crystal  functional  remark  predicted Tauc-plot optical bandgap [eV]
amorphous Hf68Si17Ba15 oxynitride with 55% N  ML-r2SCAN with HSE06's shift  a learned potential made the glass; this method failed a lab check  3.3
amorphous Si₃₈Se₄₈Te₁₄  ML-r2SCAN with HSE06's shift  a learned potential made the glass; this method failed a lab check  2.0
amorphous Sn63S28Ta9 oxide  ML-r2SCAN with HSE06's shift  a learned potential made the glass; this method failed a lab check  3.5
amorphous Sb₂₉La₆₂Se₉  ML-r2SCAN with HSE06's shift  a learned potential made the glass; this method failed a lab check  2.3
amorphous 77.2GeO₂-12.2SiO₂-9.1ZrO₂-1.5Al₂O₃ (mol%)  ML-r2SCAN with HSE06's shift  a learned potential made the glass; this method failed a lab check  5.1
amorphous Ti34As19Te47  ML-r2SCAN with HSE06's shift  a learned potential made the glass; this method failed a lab check  1.3
amorphous Ge23Te61Se16  ML-r2SCAN with HSE06's shift  a learned potential made the glass; this method failed a lab check  0.7
amorphous P₆₁S₂₉Te₁₀  ML-r2SCAN with HSE06's shift  a learned potential made the glass; this method failed a lab check  1.4
amorphous Hf58Ti42 oxide  ML-r2SCAN with HSE06's shift  a learned potential made the glass; this method failed a lab check  4.2
amorphous 81SnO₂-19PbO (mol%)  ML-r2SCAN with HSE06's shift  a learned potential made the glass; this method failed a lab check  2.4
amorphous La₀.₆₇Ba₀.₃₃O₁.₁₄₄N₀.₁₂₇  ML-r2SCAN with HSE06's shift  a learned potential made the glass; this method failed a lab check  3.1
amorphous 67.8ZrO₂-9.3Y₂O₃-16.4HfO₂-6.6TiO₂ (mol%)  ML-r2SCAN with HSE06's shift  a learned potential made the glass; this method failed a lab check  4.7
amorphous Mg61N39 oxynitride with 38% N  ML-r2SCAN with HSE06's shift  a learned potential made the glass; this method failed a lab check  4.1
amorphous 44.6BaO-20.5Al₂O₃-19.3HfO₂-15.7SrO (mol%)  ML-r2SCAN with HSE06's shift  a learned potential made the glass; this method failed a lab check  5.1
amorphous In37Si35Nb28 oxide  ML-r2SCAN with HSE06's shift  a learned potential made the glass; this method failed a lab check  4.3
amorphous 50.3HfO₂-38ZrO₂-11.7Y₂O₃ (mol%)  ML-r2SCAN with HSE06's shift  a learned potential made the glass; this method failed a lab check  5.3
amorphous Cr66Sc34 oxide  ML-r2SCAN with HSE06's shift  a learned potential made the glass; this method failed a lab check  3.8
amorphous 63.7HfO₂-17.8La₂O₃-9.6Ta₂O₅-8.9SiO₂ (mol%)  ML-r2SCAN with HSE06's shift  a learned potential made the glass; this method failed a lab check  5.2
amorphous 47.9Ta₂O₅-20.2La₂O₃-31.9BaO (mol%)  ML-r2SCAN with HSE06's shift  a learned potential made the glass; this method failed a lab check  5.1
amorphous 53.9SiO₂-20.4La₂O₃-11.2Bi₂O₃-14.5ZnO (mol%)  ML-r2SCAN with HSE06's shift  a learned potential made the glass; this method failed a lab check  4.4
amorphous Ga82W18 oxynitride with 30% N  ML-r2SCAN with HSE06's shift  a learned potential made the glass; this method failed a lab check  3.3
amorphous Sb71Ti29 oxide  ML-r2SCAN with HSE06's shift  a learned potential made the glass; this method failed a lab check  3.6
amorphous 47.5Sc₂O₃-36.1TiO₂-16.4La₂O₃ (mol%)  ML-r2SCAN with HSE06's shift  a learned potential made the glass; this method failed a lab check  4.6
amorphous W₂₉Hf₂Te₆₉  ML-r2SCAN with HSE06's shift  a learned potential made the glass; this method failed a lab check  1.3